Estimated by a model fitted to DFT

We ran ML-predicted HSE06 on the Al_In substitutional defect immediately neighbouring N at an interstitial site in bixbyite In2O3 and found that its binding energy of the +1 complex is 0.7 eV.
We ran ML-predicted HSE06 on Ge substituting for Si paired with Ru replacing a Si atom in 3C-SiC (F-43m) and found that its binding energy (positive if they attract) (Ge_Si(0) + Ru_Si(0) → Ge_Si–Ru_Si(0)) is -0.06 eV.